Surrogate-model predictions

estimated r²SCAN+rVV10 run on P63/mmc TaS2(0001) on I4/mmm WSi2(110) finished: work of separation = 1.33 J/m²
estimated r²SCAN+rVV10 run on Al(110) grown on HfB2(0001) finished: work of separation = 3.8 J/m²
estimated r²SCAN+rVV10 run on Y4C5(100) grown on CoPt(100) finished: work of separation = 2.46 J/m²
estimated r²SCAN+rVV10 run on Pb(001)/Li-terminated LiAlO2(101) (remark: this method failed a lab check: a work of adhesion's change between two substrates) finished: work of separation = 0.35 J/m²
estimated r²SCAN+rVV10 run on CoSn2(101) grown on Cu2ZnGeSe4(101) (remark: this method failed a lab check: work of separation) finished: work of separation = 0.95 J/m²
estimated r²SCAN+rVV10 run on TiGa3(001) grown on ThIr5(10-10) finished: work of separation = 4.33 J/m²
estimated r²SCAN+rVV10 run on Cmcm ZrGe2(021) on Fm-3m Co2FeAl(110) finished: work of separation = 2.83 J/m²
estimated r²SCAN+rVV10 run on V(110)/PtSi(011) (remark: this method has passed no lab check, and failed one on pairs that react) finished: work of separation = 3.99 J/m²
estimated r²SCAN+rVV10 run on Fm-3m LaMg3(110) on P4/mmm TiAl(001) finished: work of separation = 2.68 J/m²
estimated r²SCAN+rVV10 run on Ge(100) grown on Sr2ZnN2(001) finished: work of separation = 1.84 J/m²
estimated r²SCAN+rVV10 run on Im-3m K(110) on P42/nmc ZrO2(001) (remark: this method failed a lab check: work of separation) finished: work of separation = 0.69 J/m²
estimated r²SCAN+rVV10 run on K2S3(110) grown on HfS2(0001) finished: work of separation = 0.28 J/m²
estimated r²SCAN+rVV10 run on Ti(0001)/MgWO4(−111) (remark: this method failed a lab check: a work of adhesion's change between two substrates) finished: work of separation = 3.53 J/m²
estimated r²SCAN+rVV10 run on Pnma K2SO4(001) on Cmc21 BaZnF4(110) finished: work of separation = 0.55 J/m²
estimated r²SCAN+rVV10 run on ScNi2(100) grown on MgIn2S4(100) (remark: this method failed a lab check: work of separation) finished: work of separation = 2.76 J/m²
estimated r²SCAN+rVV10 run on WO3(001) grown on Cu3VSe4(100) finished: work of separation = 0.53 J/m²
estimated r²SCAN+rVV10 run on Gd2BiO2(101) grown on Ir2P(111) finished: work of separation = 2.03 J/m²
estimated r²SCAN+rVV10 run on Mg2GeO4(110) grown on RbGeI3(110) finished: work of separation = 0.89 J/m²
estimated r²SCAN+rVV10 run on Pmmn Ag3Sn(001) on I4/mmm In(110) finished: work of separation = 1.21 J/m²
estimated r²SCAN+rVV10 run on Cmmm BiTi8O7(010) on I4/mmm OsAl2(110) (remark: this method failed a lab check: work of separation) finished: work of separation = 2.41 J/m²
estimated r²SCAN+rVV10 run on SrTl(111) grown on LaPd3(111) finished: work of separation = 2.27 J/m²
estimated r²SCAN+rVV10 run on LaAsTe(101) grown on SrAgP(10-10) finished: work of separation = 0.66 J/m²
estimated r²SCAN+rVV10 run on WC(10-11) grown on Ru5Si3(110) finished: work of separation = 5.02 J/m²
estimated r²SCAN+rVV10 run on Co2MnSi(211) grown on Si(100) (remark: this method failed a lab check: work of separation) finished: work of separation = 3.59 J/m²